We used a machine-learned model to estimate what the named method would give for every value below; these are not calculations or measurements. Some random noise has been added.

If you need the relaxed separation work (lower of the values for leaving the impurity on the film or on the substrate) for Ta(110) on YOF(0001) (rhombohedral oxyfluoride structure) with a sheet density of 8.1e14 S atoms per cm² trapped beneath the film (remark: this method failed a lab check: a work of adhesion's change between two substrates), ML-predicted r2SCAN+rVV10 gives 0.5 J/m2.
Density functional theory with ML-predicted r2SCAN puts the work of separation (relaxed, with the impurity staying on whichever surface gives the lower energy) for an interface holding C impurities at 2.6e14 cm⁻² between Cu(111) and Sc-ended aluminium diboride-type ScB2(0001) (remark: not checked against measurements) at 3.6 J/m2.
The pair dissociation energy (energy needed to split the neutral pair into isolated neutral defects) for a single Na interstitial with interstitial Cu as its nearest neighbour in BN (P63/mmc), according to ML-predicted HSE06, is 1.66 eV.
Note on Sb at a site normally held by O and Al at an interstitial site in adjacent positions in the crystalline InGaZnO4, with Ga and Zn ordered in rows lattice: neutral-state binding energy with ML-predicted HSE06 is 1.37 eV.
The ML-predicted r2SCAN dopant segregation energy (positive if the dopant prefers the semiconductor interior to every interface site) for the amorphous Sc0.9Hf0.1O1.55/Si(001) interface with B on a host lattice site (remark: an idealized interface; a learned potential made the glass) is -0.6 eV.
Next is the Cu interstitial adjacent to substitutional As in germanium, where ML-predicted HSE06 puts the neutral binding energy (referenced to the two isolated neutral defects, positive if pairing is favoured) at about 0.4 eV.
When a single Cl interstitial next to one Ta atom in place of a host Si atom in SiC (F-43m) is treated with ML-predicted HSE06, the pair binding strength (energy by which the neutral pair lies below its separate neutral constituents) is 2.2 eV.
[ML-predicted r2SCAN+rVV10] The interfacial work of separation for the CuAu(101)/Zr-ended ZrB2(0001) (aluminium diboride structure) interface after the addition of an amount of N equivalent to 3/4 ML (remark: this method has passed no lab check, and failed one on pairs that react) is 1.8 J/m².
Turning to rutile GeO2 in which a vacancy left by a missing O atom has captured W at an interstitial site, the ML-predicted HSE06 neutral-pair binding energy amounts to about 3.35 eV.
Question: For the nearest-neighbour pair of the Te_O substitutional defect and the Al_Si substitutional defect in α-quartz SiO2, what is the pair stabilization energy (energy saved by combining two neutral defects into a neutral complex) in ML-predicted HSE06? Answer: 1.6 eV.
ML-predicted r2SCAN predicts the interfacial work of separation (both surfaces relaxed, impurity retained by the one that binds it more strongly) for In(101) bonded to 4H-type SiC(11-20) with C at 0.42 monolayer coverage in between (remark: not checked against measurements) to be 1.3 J/m2.
The entry for a layer of TiN(001) on a substrate of Al-ended 211 MAX-type V2AlC(0001) with H at an areal density of 4.6 nm^-2 sandwiched between them (remark: this method has passed no lab check, and failed one on pairs that react) records the ML-predicted r2SCAN+rVV10 relaxed work of separation (cost per unit area of detaching the film, with the impurity on the more favourable face) as 1.56 J/m2.
